Estimates for ideal, clean interfaces

Pb(111) on LaPO4(001) (monazite structure); estimated r2SCAN+rVV10 (remark: this method failed a lab check: a work of adhesion's change between two substrates); work of separation 0.4 J/m²
PtSe2 (0001) on SiC2N4 (111); estimated r2SCAN+rVV10 (remark: this method failed a lab check: work of separation); work of separation 0.34 J/m²
Al(111) on CaMoO4(112) (scheelite structure); estimated r2SCAN+rVV10 (remark: this method failed a lab check: a work of adhesion's change between two substrates); work of separation 0.64 J/m²
Ni (111) on Cs2TeCl6 (111); estimated r2SCAN+rVV10 (remark: this method failed a lab check: work of separation); work of separation 0.79 J/m²
Sr (10-10) on Pt (111); estimated r2SCAN+rVV10; work of separation 3.27 J/m²
ScPt (110) on Ta (110); estimated r2SCAN+rVV10; work of separation 3.98 J/m²
P63mc KSnAs(10-10) on Fm-3m PbS(100); estimated r2SCAN+rVV10; work of separation 0.55 J/m²
P63/mmc InSe(0001) on Fm-3m K2O(111); estimated r2SCAN+rVV10; work of separation 0.27 J/m²
HfTe2 (0001) on YOF (0001); estimated r2SCAN+rVV10 (remark: this method failed a lab check: work of separation); work of separation 0.38 J/m²
MgI2 (0001) on Ba3P2O8 (0001); estimated r2SCAN+rVV10; work of separation 0.22 J/m²
Mg3Sb2 (10-11) on KErTe2 (10-11); estimated r2SCAN+rVV10; work of separation 0.59 J/m²
RbLaSe2 (10-14) on SnTe (110); estimated r2SCAN+rVV10; work of separation 0.47 J/m²
Ge (110) on InP (100); estimated r2SCAN+rVV10; work of separation 1.92 J/m²
MgAg (100) on MoC (10-10); estimated r2SCAN+rVV10; work of separation 2.87 J/m²
LaZn (110) on orthorhombic perovskite BaTiO3 (100); estimated r2SCAN+rVV10 (remark: this method failed a lab check: work of separation); work of separation 2.7 J/m²
Ta2GaC (0001) on Cu3Al (021); estimated r2SCAN+rVV10; work of separation 4.17 J/m²
YPt2 (111) on NdTe (100); estimated r2SCAN+rVV10; work of separation 2.06 J/m²
Ru (10-11) on Re (0001); estimated r2SCAN+rVV10; work of separation 6.16 J/m²
ScAl3 (110) on Nb (111); estimated r2SCAN+rVV10; work of separation 3.79 J/m²
Ru (10-10) on LiGa (100); estimated r2SCAN+rVV10; work of separation 3.07 J/m²
Pd20Te7 (01-12) on Bi2OS2 (001); estimated r2SCAN+rVV10 (remark: this method failed a lab check: work of separation); work of separation 0.87 J/m²
hexagonal Co (0001) on GaF3 (11-20); estimated r2SCAN+rVV10 (remark: this method failed a lab check: work of separation); work of separation 0.67 J/m²
PtCoO2 (0001) on CsAuCl3 (001); estimated r2SCAN+rVV10 (remark: this method failed a lab check: work of separation); work of separation 0.62 J/m²
β-NaFeO2-structured LiGaO2 (100)/Rh (001) interface; estimated r2SCAN+rVV10 (remark: this method failed a lab check: a work of adhesion's change between two substrates); work of separation 2.36 J/m²
P42/mnm TiO2(110) on P3121 BaZnO2(10-10); estimated r2SCAN+rVV10; work of separation 2.02 J/m²
Ra (110) on BaPd (010); estimated r2SCAN+rVV10; work of separation 0.65 J/m²
NbIr (101) on Te2SO7 (010); estimated r2SCAN+rVV10 (remark: this method failed a lab check: work of separation); work of separation 0.91 J/m²
Co2B (101) on Ta3B2 (110); estimated r2SCAN+rVV10; work of separation 4.91 J/m²
Nb3Si (110) on Ca2Al2O5 (010); estimated r2SCAN+rVV10 (remark: this method failed a lab check: work of separation); work of separation 2.36 J/m²
P63/mmc AuSn(10-10) on P4/mmm TiAlN2(110) [rock salt (100)]; estimated r2SCAN+rVV10; work of separation 1.03 J/m²
RuB2 (001) on InBi (102); estimated r2SCAN+rVV10; work of separation 2.3 J/m²
Sn (101) on LuPd (110); estimated r2SCAN+rVV10; work of separation 2.1 J/m²